Output of a DFT surrogate for materials that may not exist:

[ML-r²SCAN] Ni alloyed with Re (T = 800 K): free energy of grain boundary segregation = -0.16 eV
[ML-r²SCAN] Ir alloyed with F (T = 450 K): free energy of grain boundary segregation = -1.59 eV
[ML-r²SCAN] Al alloyed with Mn (T = 550 K): free energy of grain boundary segregation = -0.10 eV
[ML-r²SCAN] Cu alloyed with N (T = 700 K): free energy of grain boundary segregation = -0.59 eV
[ML-r²SCAN] Pd alloyed with Y (T = 850 K): free energy of grain boundary segregation = -0.39 eV
[ML-r²SCAN] Cu alloyed with Ga (T = 750 K): free energy of grain boundary segregation = -0.22 eV
[ML-r²SCAN] W alloyed with Os (T = 650 K): free energy of grain boundary segregation = -1.23 eV
[ML-r²SCAN] Mo alloyed with Cd (T = 650 K): free energy of grain boundary segregation = -1.00 eV
[ML-r²SCAN] Ti alloyed with Ni (T = 900 K): free energy of grain boundary segregation = -0.63 eV
[ML-r²SCAN] Rh alloyed with Sn (T = 600 K): free energy of grain boundary segregation = -0.54 eV
[ML-r²SCAN] Ag alloyed with H (T = 600 K): free energy of grain boundary segregation = 0.00 eV
[ML-r²SCAN] Mo alloyed with Zn (T = 600 K): free energy of grain boundary segregation = -0.55 eV
[ML-r²SCAN] Te in Pt at 400 K: free energy of grain boundary segregation = -0.81 eV
[ML-r²SCAN] Br in Ta at 800 K: free energy of grain boundary segregation = -1.53 eV
[ML-r²SCAN] Au alloyed with Pd (T = 450 K): free energy of grain boundary segregation = -0.05 eV
[ML-r²SCAN] Rh alloyed with Mo (T = 750 K): free energy of grain boundary segregation = -0.16 eV
[ML-r²SCAN] Si in Ni at 500 K: free energy of grain boundary segregation = -0.41 eV
[ML-r²SCAN] Ti alloyed with Pb (T = 450 K): free energy of grain boundary segregation = -0.36 eV
[ML-r²SCAN] Pt alloyed with Ti (T = 450 K): free energy of grain boundary segregation = -0.01 eV
[ML-r²SCAN] Cu alloyed with Ca (T = 700 K): free energy of grain boundary segregation = -1.35 eV
[ML-r²SCAN] Mo alloyed with Tl (T = 550 K): free energy of grain boundary segregation = -1.37 eV
[ML-r²SCAN] Al alloyed with N (T = 550 K): free energy of grain boundary segregation = -0.36 eV
[ML-r²SCAN] O in Co at 500 K: free energy of grain boundary segregation = -1.05 eV
[ML-r²SCAN] Mn in Ag at 650 K: free energy of grain boundary segregation = -0.01 eV